Machine-learning estimates, not calculations

surrogate r2SCAN+rVV10 gives CdCl₂(0001) on top of RbTmO₂(101̄4) a work of separation of 0.35 J/m². surrogate r2SCAN+rVV10 gives Pnma PdSi(101) on Fm-3m Cu(111) a work of separation of 2.78 J/m². surrogate r2SCAN+rVV10 gives Cr(110) on top of Ta₂C(101̄0) a work of separation of 5.43 J/m². surrogate r2SCAN+rVV10 predicts that Pd(110) on top of VB(010) has a work of separation of 4.68 J/m².